Estimated by a model fitted to DFT

ML-predicted r2SCAN gives vacancy-assisted diffusion of substitutional Au on Si sites in diamond-cubic Si (Fd-3m, #227) (charge state -1) a migration barrier of 1.53 eV. ML-predicted HSE06 predicts that Ge on Ga's site next to Na on Ga's site in wurtzite GaN (P63mc) has an E_bind (p-type limit, E_F = E_v, > 0 is attractive) of 0.23 eV. ML-predicted r2SCAN predicts that vacancy-assisted diffusion of substitutional Nb on Ga sites in β-Ga2O3 (C2/m, #12) (charge state -2) has a migration barrier of 2.46 eV. surrogate HSE06 predicts that Nb on Hf's site next to Nb on Hf's site in monoclinic HfO2 (P21/c) (remark: shallow levels aren't counted) has a (1−/2−) double acceptor level above the valence band of 4.8 eV. estimated HSE06 predicts that the v_Zr–N_i pair in monoclinic ZrO2 (P2_1/c, #14) has an E_bind (Fermi level at the host's own trapped hole's level, > 0 is attractive) of 3.14 eV. surrogate HSE06 predicts that the Pd_Si–S_C pair in 4H-SiC has an E_bind (n-type limit, E_F = E_c, > 0 is attractive) of 1.86 eV. estimated r2SCAN gives Se migration by the interstitial mechanism in TiO2 (I41/amd) (anatase, charge 0) a migration barrier of 1.13 eV. surrogate HSE06 gives the Mo_W–C_i pair in 2H-WSe2 an E_bind ((Mo_W-C_i)•• formed from Mo_W× + C_i••, > 0 is attractive) of 0.06 eV. ML-predicted r2SCAN gives interstitial Mn (Mn_i) diffusion in bixbyite In2O3 (Ia-3, #206) (charge state +4) a migration barrier of 1.45 eV. estimated HSE06 gives the C_Si–Zr_Si pair in beta-Si3N4 (remark: shallow levels aren't counted) a (1−/2−) double acceptor level above the valence band of 3.86 eV. ML-predicted HSE06 gives the Mo_Zn–Se_O pair in wurtzite ZnO an E_bind ((Mo_Zn-Se_O)••• formed from Mo_Zn••• + Se_O×, > 0 is attractive) of 0.05 eV. estimated HSE06 gives the Te_O–Co_i pair in alpha-Al2O3 an E_bind ((Te_O-Co_i)•• formed from Te_O× + Co_i••, > 0 is attractive) of 0.57 eV. ML-HSE06 gives the Te_N–v_N pair in wurtzite AlN (P6_3mc, #186) an E_bind ((Te_N-v_N)′′ formed from Te_N× + v_N′′, > 0 is attractive) of 2.52 eV. surrogate HSE06 gives the P_O–Fe_i pair in α-quartz SiO2 an E_bind ((P_O-Fe_i)′ formed from P_O′ + Fe_i×, > 0 is attractive) of 0.73 eV. ML-predicted HSE06 gives the Cl_As–v_Ga pair in cubic GaAs an E_bind (n-type limit, E_F = E_c, > 0 is attractive) of 2.02 eV. ML-predicted HSE06 predicts that Ta on Ge's site next to a vacancy of Ge in diamond-cubic Ge (Fd-3m) has an E_bind (neutral pair from neutral constituents, > 0 is attractive) of 1.89 eV.